# Estimates from a network trained on simulations for known or invented materials (not calculations)

Task: estimate the ML-DFT (r2SCAN) result for CdLu on amorphous HfSiO4 (remark: a learned potential made the glass; this method failed a lab check).
Answer: effective metal work function 3.69 eV

Task: estimate the ML-DFT (r2SCAN) result for Mo3Si on amorphous Al2O3 (remark: a learned potential made the glass; this method failed a lab check).
Answer: effective metal work function 4.03 eV

Task: estimate the ML-DFT (r2SCAN) result for CoPt on amorphous HfSiO4 (remark: a learned potential made the glass; this method failed a lab check).
Answer: effective metal work function 5.07 eV

Q: What does ML-DFT (r2SCAN) give for SrOs on amorphous HfSiO4 (remark: a learned potential made the glass; this method failed a lab check)?
A: The effective metal work function is 3.68 eV.

Task: estimate the ML-DFT (r2SCAN) result for crystalline TiN on amorphous HfSiO4 (remark: a learned potential made the glass; this method failed a lab check).
Answer: effective metal work function 3.93 eV

Task: estimate the ML-DFT (r2SCAN) result for AuSc on amorphous Al2O3 (remark: a learned potential made the glass; this method failed a lab check).
Answer: effective metal work function 3.55 eV

Task: estimate the ML-DFT (r2SCAN) result for AlOs on amorphous HfO2 (remark: a learned potential made the glass; this method failed a lab check).
Answer: effective metal work function 3.75 eV

Q: What does ML-DFT (r2SCAN) give for PtTa on amorphous Al2O3, interfacial oxygen 7 nm⁻² (remark: a learned potential made the glass; this method failed a lab check)?
A: The effective metal work function is 5.16 eV.

Task: estimate the ML-DFT (r2SCAN) result for largely disordered Mn on amorphous Al2O3 with 4.5 O/nm² between them (remark: a learned potential made the glass; this method failed a lab check).
Answer: effective metal work function 4.73 eV

Task: estimate the ML-DFT (r2SCAN) result for AuNb on amorphous SiO2 (remark: a learned potential made the glass; this method failed a lab check).
Answer: effective metal work function 4.34 eV

Task: estimate the ML-DFT (r2SCAN) result for Y3Ca on amorphous ZrO2 (remark: a learned potential made the glass; this method failed a lab check).
Answer: effective metal work function 3.55 eV

Task: estimate the ML-DFT (r2SCAN) result for largely disordered BeZn on amorphous HfO2, interfacial oxygen 2 nm⁻² (remark: a learned potential made the glass; this method failed a lab check).
Answer: effective metal work function 3.71 eV